At the ML-DFT-r2SCAN level, Sc<sub>2</sub>TaC<sub>3</sub> in P-3m1, no. 164 shows a plasma frequency of 5.2 eV. At the ML-DFT-r2SCAN level, YZrFe in Cmcm, no. 63 shows a plasma frequency of 2.6 eV. According to ML-r²SCAN+rVV10 with HSE06 band edges, hexagonal BN(0001) on Ba<sub>2</sub>Bi<sub>2</sub>O<sub>5</sub>(10-1) has a valence band step from Ba<sub>2</sub>Bi<sub>2</sub>O<sub>5</sub> to BN of -1.9 eV. According to ML-DFT-r2SCAN, the Rh host with Zn solute at T = 750 K has a segregation free energy at grain boundaries (ΔF<sub>seg</sub>) of -0.2 eV. At the ML-DFT-r2SCAN level, crystalline MoTc on amorphous Al2O3 with 2 O/nm² between them (remark: a learned potential made the glass) shows an unrelaxed work of adhesion of 2.1 J/m^2. At the ML model of a dielectric-dependent hybrid with spin–orbit coupling level, the KNb<sub>0.75</sub>Ta<sub>0.25</sub>O<sub>3</sub>–Ca<sub>0.5</sub>Pb<sub>0.5</sub>Zr<sub>0.5</sub>Sn<sub>0.5</sub>O<sub>3</sub> heterointerface, strained to PbHfO<sub>3</sub> (001) (remark: this method failed a lab check) shows a valence band step from Ca<sub>0.5</sub>Pb<sub>0.5</sub>Zr<sub>0.5</sub>Sn<sub>0.5</sub>O<sub>3</sub> to KTa<sub>0.25</sub>Nb<sub>0.75</sub>O<sub>3</sub> of -0.5 eV. According to ML-r²SCAN with HSE06 band edges, NbC on Si(001), with segregated As (remark: this method failed a lab check) has an electron barrier height of 0.3 eV. At the ML-r²SCAN+rVV10 with HSE06 band edges level, a film of AuSn<sub>4</sub>(010) on B<sub>6</sub>O(01-12) (remark: this method failed a lab check) shows an electron barrier height of 1.3 eV. At the ML-DFT-r2SCAN level, ZnGa<sub>2</sub>GeN<sub>4</sub> in I-4, no. 82 (temperature: 300) shows an average lattice thermal conductivity κ<sub>L</sub> at 300 K without isotope scattering (Boltzmann transport equation, r2SCAN) of 101 W m⁻¹ K⁻¹. According to ML-DFT-r2SCAN, amorphous Hf48Al36Si16 oxynitride with 50% N (remark: a learned potential made the glass) has a dielectric constant κ (static) of 16. At the ML-r²SCAN+rVV10 level, CdV2O2F8 in P-1 shows a bulk modulus B of 24 GPa. At the ML-r²SCAN+rVV10 level, amorphous W21Mo12Te58As9 (remark: a learned potential made the glass) shows a material density of 7.2 g/cc. According to ML-DFT-r2SCAN, Ti<sub>3</sub>Ni<sub>3</sub>PdAs<sub>4</sub> in Pm, no. 6 has a plasma frequency of 0.9 eV. At the ML-r²SCAN+rVV10 level, Cs<sub>3</sub>SnS<sub>3</sub> in C2/m, no. 12 shows a m<sub>h</sub> of 1.5 mₑ. At the ML-r²SCAN with HSE06 band edges level, K vacancy in K2ZnSnSe4 in I-4 (in the growth that favours it most) (remark: further charges may be stable) shows a formation energy (E<sub>F</sub> = E<sub>g</sub>/2) of 0.3 eV. At the ML-r²SCAN on a learned potential's paths level, Np<sub>i</sub> migration in CeNpS<sub>4</sub> in P4/mmm, no. 123 (ion charge: 2, path: the easiest) shows a migration barrier of 1.4 eV.